Machine-learning estimates, not calculations

| crystal | space group | case | method | result |
|---|---|---|---|---|
| HfZrO4 | Pc | Li on Hf's site next to interstitial H, an ordered alloy | ML-predicted hybrid DFT (HSE06) | binding energy for (Li_Hf-H_i)•• from Li_Hf• + H_i• (energy cost of separating the pair) 0.63 eV |
| ferroelectric orthorhombic hafnium oxide | - | pair made of Nb incorporated on the Hf sublattice and an interstitial N atom | estimated hybrid DFT (HSE06) | binding energy for (Nb_Hf-N_i)′′′′′ from Nb_Hf′′′′ + N_i′ (energy cost of separating the pair) -0.04 eV |
| baddeleyite (zirconia) | - | pair made of C incorporated on the Zr sublattice and Mg incorporated on the Zr sublattice | ML-estimated hybrid DFT (HSE06) | binding energy for (C_Zr-Mg_Zr)′′ from C_Zr× + Mg_Zr′′ (energy cost of separating the pair) 0.62 eV |
| alpha-Al2O3 | R-3c | Ga on Al's site next to Sn on Al's site | surrogate hybrid DFT (HSE06) | binding energy for E_F at the CBM (energy cost of separating the pair) -0.22 eV |
| gallium nitride (GaN) | - | pair made of Cl incorporated on the N sublattice and an interstitial F atom | surrogate hybrid DFT (HSE06) | binding energy for (Cl_N-F_i)• from Cl_N•• + F_i′ (energy cost of separating the pair) 1.39 eV |
| 3C-SiC | F-43m | S on C's site next to S on C's site | surrogate hybrid DFT (HSE06) | binding energy for (S_C-S_C)••• from S_C•• + S_C•• + e⁻ (energy cost of separating the pair) -1.3 eV |
| diamond cubic Si | Fd-3m | interstitial F next to interstitial Fe | ML-hybrid DFT (HSE06) | binding energy for E_F at the CBM (energy cost of separating the pair) 0.59 eV |
| quartz (silica) | P3221 | pair made of P incorporated on the O sublattice and Zr incorporated on the Si sublattice | surrogate hybrid DFT (HSE06) | binding energy for (P_O-Zr_Si)•••• from P_O••• + Zr_Si× + h⁺ (energy cost of separating the pair) 3.37 eV |
| zinc-blende SiGe | - | pair made of Sn incorporated on the Si sublattice and a Ge vacancy, an ordered alloy | estimated hybrid DFT (HSE06) | binding energy for (Sn_Si-V_Ge)′′ from Sn_Si× + V_Ge′′ (energy cost of separating the pair) 1.3 eV |
| IGZO (InGaZnO4) | P2/m | pair made of B incorporated on the In sublattice and a Ga antisite on the Zn site, an ordered alloy | ML-predicted hybrid DFT (HSE06) | binding energy for E_F at the VBM (energy cost of separating the pair) -0.18 eV |
| zinc oxide (ZnO) | - | pair made of Na incorporated on the Zn sublattice and an interstitial Mn atom | ML-estimated hybrid DFT (HSE06) | binding energy for neutral defects (energy cost of separating the pair) 3.01 eV |
| C | Fd-3m | Sc on C's site next to a vacancy of C | ML-estimated hybrid DFT (HSE06) | binding energy for (Sc_C-V_C)′′′ from Sc_C′ + V_C′′ (energy cost of separating the pair) 7.88 eV |